Q: What does ML-r2SCAN+rVV10 give for CdTe(110) on InI(010) (remark: this method failed a lab check)?
A: The work of separation is 0.29 J/m².

Task: estimate the ML-r2SCAN+rVV10 result for BeO2H2(101) on CuCrO2(1-102) (remark: this method failed a lab check).
Answer: work of separation 1.06 J/m²

Q: What does ML-r2SCAN+rVV10 give for FeF2(110) on KTaO3(110) (remark: this method failed a lab check)?
A: The work of separation is 1.72 J/m².

Q: What does ML-r2SCAN+rVV10 give for CoSn(0001) on orthorhombic BiVO4(010) (remark: this method failed a lab check)?
A: The work of separation is 1.44 J/m².

Q: What does ML-r2SCAN+rVV10 give for R-3m Sb2Te3(0001) on Fm-3m PbSe(100) (remark: this method failed a lab check)?
A: The work of separation is 0.37 J/m².

Task: estimate the ML-r2SCAN+rVV10 result for Cu(100) on RbHoSe2(10-14) (remark: this method failed a lab check).
Answer: work of separation 0.98 J/m²

Task: estimate the ML-r2SCAN+rVV10 result for Hf3AlN(021) on BaHfN2(001) (remark: this method failed a lab check).
Answer: work of separation 1.55 J/m²

Task: estimate the ML-r2SCAN+rVV10 result for Ag2F(01-11) on LaInO3(100) (remark: this method failed a lab check).
Answer: work of separation 1.31 J/m²

Q: What does ML-r2SCAN+rVV10 give for In(101) on Cr5B3(101), fit 2 (remark: this method failed a lab check)?
A: The work of separation is 2.73 J/m².

Task: estimate the ML-r2SCAN+rVV10 result for ScAs(100) on Cu(100), fit 4 (remark: this method failed a lab check).
Answer: work of separation 1.94 J/m²

Task: estimate the ML-r2SCAN+rVV10 result for MnF2(101) on AlInP2(100) [zincblende (110)], fit 2 (remark: this method failed a lab check).
Answer: work of separation 1.00 J/m²

Q: What does ML-r2SCAN+rVV10 give for c-BN(100) on MoO3(100) (remark: this method failed a lab check)?
A: The work of separation is 1.47 J/m².

Q: What does ML-r2SCAN+rVV10 give for Cu3Au(100) on SrS(100) (remark: this method failed a lab check)?
A: The work of separation is 1.06 J/m².

Q: What does ML-r2SCAN+rVV10 give for C2/m Ti8Se3(001) on Cmm2 V2MoO8(010) (remark: this method failed a lab check)?
A: The work of separation is 4.16 J/m².

Q: What does ML-r2SCAN+rVV10 give for P4/mmm BaNb7O9(001) on R-3m KPrO2(10-14) (remark: this method failed a lab check)?
A: The work of separation is 1.38 J/m².

Task: estimate the ML-r2SCAN+rVV10 result for CdTe(110) on Cs2ZrCl6(111) (remark: this method failed a lab check).
Answer: work of separation 0.17 J/m²